ML-r2SCAN, against HSE06's band edges gives the point defect K(i) in AlScO3 (space group Pnma, orthorhombic) a defect's deepest level, from the nearer band edge of 1.6 eV. ML-r2SCAN+rVV10 and r2SCAN predicts that CH3KO3 (space group C2/m, monoclinic) has a strongest infrared line of 3152 cm-1. ML-r2SCAN meta-GGA gives Nb2Hf4Sb (space group C2, monoclinic) a resistivity times mean free path along best axis of 22 ×10⁻¹⁶ Ω m². ML-r2SCAN meta-GGA predicts that Ga2Ca2O5 (space group Ima2, orthorhombic) has a highest longitudinal phonon frequency at gamma of 760 cm-1. ML-r2SCAN meta-GGA gives Rb2U3O14Te2 (space group P-1, triclinic) a hole density of states mass of 6 m_e. ML-r2SCAN meta-GGA gives Ta2GaF11 (space group Ibam, orthorhombic) a predicted least direct gap of 3.6 eV. ML-r2SCAN+rVV10 shifted to the HSE06 gap gives C12H18InBrN3P (space group P-1, triclinic) a direct absorption at 589 nm of 0 per μm. ML-r2SCAN+rVV10 predicts that AgKCs2As3Cl3O5 (space group P21/c, monoclinic) has a distance to the next valence band of 0.00 eV. ML-r2SCAN meta-GGA predicts that SrLiBO3 (space group P21/c, monoclinic) (absolute temperature 300 K) has a median free path (heat carriers) of 22 nm. ML-r2SCAN+rVV10 predicts that Sc4SbTe3 (space group R-3m, rhombohedral) has an interband ε2 (1 eV) of 4.8. ML-r2SCAN meta-GGA gives BaAgO (space group P4/nmm) a colour CIELAB (L*) of 55. ML-r2SCAN + spin-orbit coupling gives Sn2Na2CsF7 (space group I4/mmm, tetragonal) a valence spin splitting of 0.0 meV. ML-r2SCAN meta-GGA gives RuBi2NiO6 (space group P21/c, monoclinic) a hole density of states mass of 4 m_e. ML-r2SCAN meta-GGA predicts that Pd3Sn2AgHf2Ba2 (space group P-4m2, tetragonal) has a mean interband ε2 from 800 to 2500 nm of 21. ML-r2SCAN meta-GGA gives Ga4Ir2NiCa (space group P-6m2, hexagonal) a resistivity times mean free path along best axis of 10 ×10⁻¹⁶ Ω m². ML-r2SCAN+rVV10 predicts that amorphous C46Ge32H22 at 2.582 g/cm³ (remark: a learned potential made the glass; the potential biases the coordination) has a mean coordination of 4.